Surrogate-model predictions for real and hypothetical materials:

compound, method, interfacial distance [angstrom]
Pb(001)/PtSi(111) stack, ML-r2SCAN+rVV10, 1.9
CuPd(110) on ReB2(10−10) (rhenium diboride structure), ML-r2SCAN+rVV10, 1.9
Nb(110)/Sc2Si2O7(111) stack, ML-r2SCAN+rVV10, 1.6
K(110)/KBr(110) stack, ML-r2SCAN+rVV10, 3.0
Zr(0001)/LaB6(111) stack, ML-r2SCAN+rVV10, 1.8
Nb(110)/W5Si3(101) stack, ML-r2SCAN+rVV10, 1.9
Pb(111)/SrO-terminated SrTiO3(001) stack, ML-r2SCAN+rVV10, 3.0
Ag(111)/Al2SiO5(001) stack, ML-r2SCAN+rVV10, 2.1
Bi(0001)/Ta2Si(101) stack, ML-r2SCAN+rVV10, 1.9
TiN(001)/TiSi(001) stack, ML-r2SCAN+rVV10, 2.0
Tl(0001) on ZrSi(210) (FeB structure), ML-r2SCAN+rVV10, 2.4
Zn(0001)/Sr-terminated SrZrO3(101) stack, ML-r2SCAN+rVV10, 2.7
Cu3Au(111)/NiGe(111) stack, ML-r2SCAN+rVV10, 1.9
Na(110)/Si2N2O(110) stack, ML-r2SCAN+rVV10, 1.6
Au(001)/WB(112) stack, ML-r2SCAN+rVV10, 1.9
Fe(110)/Ta2O5(111) stack, ML-r2SCAN+rVV10, 1.5
Ni(111)/SrF2(110) stack, ML-r2SCAN+rVV10, 2.3
Sr(001)/CaF2(110) stack, ML-r2SCAN+rVV10, 2.3
Al(001)/Ti-terminated PbTiO3(100) stack, ML-r2SCAN+rVV10, 1.9
Cr(110) on VSi2(0001) (C40 structure), ML-r2SCAN+rVV10, 2.1
NiAl(110)/BeO(11−20) stack, ML-r2SCAN+rVV10, 2.2
Sr(001)/PbF2(111) stack, ML-r2SCAN+rVV10, 1.7
Na(110)/PtCoO2(11−20) stack, ML-r2SCAN+rVV10, 1.5
Ni(001)/B-terminated HfB2(0001) stack, ML-r2SCAN+rVV10, 1.7